Properties predicted by machine learning for materials that may not exist:

ML-r2SCAN run on Ta32Ti8Ir3Pd [C2/m] finished: bulk over shear modulus = 2.82
ML-r2SCAN+rVV10 run on Hf2(SO4)3 [R-3] finished: vibrational free energy (50 K) = 92.0 meV/atom
ML-r2SCAN run on ZnHgAs5 [P4/mmm] finished: width of hyperbolic range = 0.000 eV
ML-r2SCANh run on LaMg3Ga5Se6S6 [Cm] finished: volume = 24.4 Å³ per atom
ML-r2SCAN run on La3Pt2AgIn3 [P-62m] finished: reflectance (550 nm) = 53.3 %
ML-r2SCAN run on Sc3MnGa2Co3Ru2 [P3m1] finished: resistivity times mean free path = 27.9 ×10⁻¹⁶ Ω m²
ML-r2SCAN shifted to the HSE06 gap run on K5Cr5Te2Se3S5 [R3m] finished: direct absorption at 589 nm = 7.6 per μm
ML-r2SCAN run on Tm2AsS [R-3m] finished: reflectance (550 nm) = 14.3 %
ML-r2SCAN run on VIr4Se5 [P4/mmm] finished: bulk over shear modulus = 1.89
ML-r2SCAN shifted to the HSE06 gap run on Mg4TiCu2TeO11 [C2/c] finished: onset of direct absorption at 10 per μm = 4.13 eV
ML-r2SCAN run on CaRuAu5 [P-62m] finished: mean interband ε2 from 800 to 2500 nm = 44.9
ML-r2SCAN+rVV10 run on amorphous Pt72K28 oxide (remark: a learned potential made the glass) finished: mean coordination of the cations = 5.20